Output of a DFT surrogate for real and hypothetical materials (not calculations)

## junction between In0.3125Ga0.6875As0.25Sb0.75 and In0.625Al0.1875Ga0.1875As0.5Sb0.5 on GaSb(001)
ML-HSE06 + SOC results
remark: this method failed a lab check
conduction band discontinuity ΔEc (positive if higher in In0.625Al0.1875Ga0.1875As0.5Sb0.5): 0.0 eV

## CsCl4F (space group C2/m, monoclinic)
ML-DD-r2SCANH results
predicted band gap Eg: 5.7 eV

## TaIr contact on c-BN (001)
ML-r2SCAN with HSE06 band edges results
remark: this method failed a lab check
Schottky barrier to the conduction band: 3.3 eV

## Tl2Fe2O5 (space group Pbam, orthorhombic)
ML-r2SCAN+U results
B0: 126 GPa

## LiCrO2 (space group Pnma), (101) surface
ML-r2SCAN+rVV10 results
ionisation energy: 3.1 eV

## AlZnPSe (space group R3m, rhombohedral), (11-20) surface plane
ML-DFT-r2SCAN results
ionisation energy: 6.0 eV

## Mg2HgS3 (space group Cc), S on Hg's site
ML-DFT-HSE06 results
remark: further charges may be stable
(0/−1) charge transition level above the VBM: 2.0 eV

## Sc2CdSe2S2 (space group C2, monoclinic), T = 300 K
ML-r2SCAN+rVV10 results
lattice thermal conductivity without isotope scattering: 4 W/(m·K)

## junction between NaSbxNb1−xO3 (x = 0.25) and K0.5Na0.5Ta0.25Nb0.75O3 on PrScO3(001)
an ML model of a dielectric-dependent hybrid + SOC results
remark: this method failed a lab check
valence band discontinuity ΔEv (positive if higher in NaSb0.25Nb0.75O3): -0.1 eV

## Pt(001) on Al-ended V2AlC(0001) (211 MAX structure)
ML-r2SCAN+rVV10 results
remark: this method failed a lab check
interfacial cleavage energy: 5.2 J m-2

## monoclinic Al2O3 (100) contacted by ZrSi2 (021)
ML-r2SCAN+rVV10 with HSE06 band edges results
remark: this method failed a lab check
Schottky barrier to the conduction band: 2.9 eV

## Ni2PtSb6 (space group P-31m)
ML-DFT-r2SCAN results
modulus of rigidity: 57 GPa